Estimated by a model fitted to DFT

Q: What does estimated r²SCAN+rVV10 give for rock-salt GdSb (100) covered by cubic YSe (100)?
A: The separation work is 1.24 J m⁻².

Q: What does estimated r²SCAN+rVV10 give for I41/a AgTcO4(112) on Pm-3m Ca3BiN(110)?
A: The separation work is 1.16 J m⁻².

Task: estimate the estimated r²SCAN+rVV10 result for tetragonal Cs₂HgO₂ (101) covered by orthorhombic MoP₂ (111) (remark: this method failed a lab check: work of separation).
Answer: separation work 0.33 J m⁻²

Q: What does estimated r²SCAN+rVV10 give for cubic SrTe (100) covered by cubic Co₂MnSi (110) (remark: this method failed a lab check: work of separation)?
A: The separation work is 0.97 J m⁻².

Task: estimate the estimated r²SCAN+rVV10 result for L12 VRh₃ (111) covered by MAX-phase Ti₂AlN (0001).
Answer: separation work 5.45 J m⁻²

Q: What does estimated r²SCAN+rVV10 give for Pm-3m YPt3(100) on Pm-3m CoGa(111)?
A: The separation work is 4.07 J m⁻².

Task: estimate the estimated r²SCAN+rVV10 result for fcc Au (111) covered by CsCl-type PrCd (100).
Answer: separation work 2.99 J m⁻²

Q: What does estimated r²SCAN+rVV10 give for Pbam Y4C5(110) on I4/mmm In(110)?
A: The separation work is 1.41 J m⁻².

Task: estimate the estimated r²SCAN+rVV10 result for orthorhombic CoB (110) covered by tetragonal TiAl (001).
Answer: separation work 5.73 J m⁻²

Q: What does estimated r²SCAN+rVV10 give for cubic CeO₂ (110) covered by L12 VIr₃ (111) (remark: this method failed a lab check: work of separation)?
A: The separation work is 1.85 J m⁻².

Q: What does estimated r²SCAN+rVV10 give for Pa-3 PdSb2(100) on Cc Ga2Se3(010) (remark: this method failed a lab check: work of separation)?
A: The separation work is 0.62 J m⁻².

Q: What does estimated r²SCAN+rVV10 give for cubic FeNi₃ (111) covered by cubic YZn (110)?
A: The separation work is 3.57 J m⁻².

Task: estimate the estimated r²SCAN+rVV10 result for tetragonal TiSb₂ (101) covered by anti-ThCr2Si2-type La₂BiO₂ (103).
Answer: separation work 1.13 J m⁻²

Q: What does estimated r²SCAN+rVV10 give for hexagonal WC (101̄0) covered by tetragonal TaP (101)?
A: The separation work is 3.32 J m⁻².

Q: What does estimated r²SCAN+rVV10 give for α-Ti₃AlC₂ (0001) covered by tetragonal TiAl₃ (001)?
A: The separation work is 4.45 J m⁻².

Task: estimate the estimated r²SCAN+rVV10 result for hexagonal GaN (101̄0) covered by tetragonal GeO₂ (101).
Answer: separation work 0.93 J m⁻²

Task: estimate the estimated r²SCAN+rVV10 result for cubic Ba₂MgWO₆ (100) covered by cubic VN (100) (remark: this method failed a lab check: work of separation).
Answer: separation work 2.36 J m⁻²

Q: What does estimated r²SCAN+rVV10 give for tetragonal Cu₂CdSiTe₄ (001) covered by trigonal ZrS₂ (0001)?
A: The separation work is 0.38 J m⁻².

Q: What does estimated r²SCAN+rVV10 give for Pnma PtSi(011) on Pnma ZrGe(010)?
A: The separation work is 2.69 J m⁻².

Task: estimate the estimated r²SCAN+rVV10 result for cubic LiI (110) covered by face-centered cubic Ag (100) (remark: this method failed a lab check: work of separation).
Answer: separation work 0.52 J m⁻²

Q: What does estimated r²SCAN+rVV10 give for tetragonal RbAgO (101) covered by fcc Pd (111) (remark: this method failed a lab check: work of separation)?
A: The separation work is 0.95 J m⁻².

Task: estimate the estimated r²SCAN+rVV10 result for fcc Pt (110) covered by cubic YIr₂ (100).
Answer: separation work 4.94 J m⁻²

Task: estimate the estimated r²SCAN+rVV10 result for Fm-3m Au(110) on Pm-3m ScAl3(111).
Answer: separation work 2.91 J m⁻²

Q: What does estimated r²SCAN+rVV10 give for C2/m Hf2Te(001) on Fm-3m Pt(110)?
A: The separation work is 3.31 J m⁻².